ML-DFT-HSE06 gives interstitial H in Li4Ta3NbO12 in R3 (remark: further charges may be stable) an E(−/0) - E_VBM of 4.71 eV.

ML-r2SCAN+rVV10 predicts that amorphous Hf68Ti17Sc15 oxide (remark: a learned potential made the glass) has a Young's modulus of 144 GPa.

ML-r2SCAN+rVV10 with HSE06 band edges gives the half-Heusler TmNiSb(110)/trigonal ZrS2(0001) interface (remark: 4f levels left out) a VBM of the film relative to the substrate of 1.27 eV.

ML-DFT-r2SCAN gives amorphous Mo61Ta26Ti13 oxide (remark: a learned potential made the glass) a static k value of 16.2.

ML-DFT-r2SCAN predicts that Co2Sc6Sn in Immm has a G-modulus of 40.0 GPa.

ML-r2SCAN with HSE06 band edges predicts that a H_i center in ClHgIO6 in P321 (remark: further charges may be stable) has an E(0/+) - E_VBM of 2.64 eV.

ML-DFT-r2SCAN predicts that crystalline Zr3HfN4 on a-Al2O3 (remark: a learned potential made the glass) has a work of separation with slabs frozen at the interface geometry of 1.28 J m⁻².

ML-DFT-r2SCAN predicts that CaF17Ra3Sc3 in R-3c has an effective mass (holes) of 15.3 m_0.

ML-DFT-HSE06 gives an O_i center in CaK2O6P2 in C2/m (remark: further charges may be stable) an E(−/0) - E_VBM of 2.95 eV.

ML-HSE06 with spin-orbit coupling where it matters, over all directions gives Bi3AsS6 in P21/m (carriers: electrons) an average electron effective mass of 0.35 m_0.

ML-r2SCAN+U gives CoK3O3 in P6_3/m (remark: without LO-TO splitting) a highest phonon wavenumber at q = 0 (without LO–TO splitting) of 681 cm⁻¹.

ML-r2SCAN+rVV10 predicts that the (001) surface of Fr2SeBr6 in P21 (from the bulk band edges) has an ionization energy of 6.15 eV.

ML-DFT-r2SCAN gives a (111) slab of AgPd5Se8 in F-43m a surface energy σ of 0.51 J m⁻².

ML-r2SCAN+rVV10 predicts that Br3TbYb in C2/m has a formation energy per atom of -1.93 eV atom⁻¹.

ML-DFT-r2SCAN predicts that a (010) slab of CoFrK2MnO3 in P-1 has a surface energy σ of 0.28 J m⁻².

ML-r2SCAN+rVV10 gives a (11-20) slab of In2Na4Te3 in R-3m a surface energy σ of 0.34 J m⁻².

ML-r2SCAN+rVV10 with HSE06 band edges predicts that Re(0001) on an Y2Si2O7(110) substrate has an electron barrier height of 2.33 eV.

ML-DFT-r2SCAN predicts that a (0001) slab of AlGeMn6 in R-3m has a surface energy σ of 1.53 J m⁻².

ML-r2SCAN0 gives Na3O5Re in P-42_1m an optical permittivity ε_opt of 2.65.

ML-DFT-r2SCAN predicts that a (118) slab of HfIr2 in I4_1/amd has an E_vac − E_F of 4.58 eV.

ML-DFT-r2SCAN predicts that a neutral V_B center in B10Ca2Mn in Pbam (B-rich conditions) has a formation energy of 2.96 eV.

ML-r2SCAN+rVV10 gives AsAuSn in C2 a G-modulus of 32.4 GPa.

ML-r2SCAN+rVV10 gives a tetragonal TaAs(001)/tetragonal InGaAs2(100) [zincblende (110)] stack, fit 3 (remark: this method failed a lab check) a work of interfacial separation of 2.86 J m⁻².

ML-r2SCAN+rVV10 with HSE06 band edges gives the IrTe2/1L ZrS3 contact (remark: this method failed a lab check) an electron barrier height of 0.43 eV.

ML-DFT-r2SCAN predicts that LaCdGaTiO6 in Pc has an effective mass (holes) of 3.3 m_0.

ML-DFT-r2SCAN gives CuGa2S4 in Fd-3m a r2SCAN plasma frequency of 2.52 eV.

ML-DFT-r2SCAN predicts that the HfMo2/3C-SiC(100) contact has a γ_int of 1.72 J m⁻².

ML-DFT-r2SCAN predicts that ScTa2 in P6_3/mmc has a plasma frequency of 3.34 eV.

ML-DFT-r2SCAN predicts that a dilute Fe impurity in Ta in P6_3/mmc has a dissolution energy from the elemental solute of 0.44 eV.

ML-r2SCAN+rVV10 predicts that CuAu(101) on a VC(001) substrate (remark: this method failed a lab check) has a work of separation (WoS) of 1.99 J m⁻².

ML-r2SCAN+D3 predicts that amorphous Se0.55Ge0.34Ga0.11 (remark: a learned potential made the glass) has an energy of formation per atom of -0.26 eV atom⁻¹.

ML-r2SCAN+rVV10 gives the CoSi2(111)/1L GaTe contact an unrelaxed interfacial cleavage energy of 0.33 J m⁻².